Surrogate-model predictions

Compound & Symmetry & System & Theory & Result \\
\hline
beta-Ga2O3 & C2/m & F_O-Ga_i pair & estimated HSE06 & binding energy when E_F lies at the conduction band's bottom 0.32 eV \\
α-quartz SiO2 & - & Sn on Si's site next to a vacancy of Si & ML-predicted HSE06 & charge-neutral pair binding energy 1.53 eV \\
bulk 2H-WSe2 & - & lutetium on the tungsten site beside a La_W substitution & estimated HSE06 & fixed-charge binding energy (q = 0) 1.03 eV \\
h-BN & P63/mmc & nearest-neighbour configuration of one Cl atom in place of a host N atom and C substituting for N & estimated HSE06 & binding energy for E_F pinned at mid-gap 2.41 eV \\
zinc-blende InP & F-43m & C_i defect in the first coordination shell of one Sr atom in place of a host In atom & estimated HSE06 & binding energy in the neutral charge state 1.48 eV \\
hafnon, HfSiO4 & - & Al_Si substitutional defect as a nearest neighbour of Be substituting for Si & ML-HSE06 & defect-pair binding energy for Al_Si(-1) + Be_Si(-1) → Al_Si–Be_Si(-2) -0.08 eV \\
monoclinic HfO2 & P21/c & nearest-neighbour pair of a vacant O site and the Li interstitial & ML-estimated HSE06 & equilibrium binding energy at the host's own trapped hole's level -0.17 eV \\
wurtzite GaN & - & nearest-neighbor pair of interstitial Be and a F atom occupying a N site & ML-predicted HSE06 & neutral-state association energy 1.22 eV \\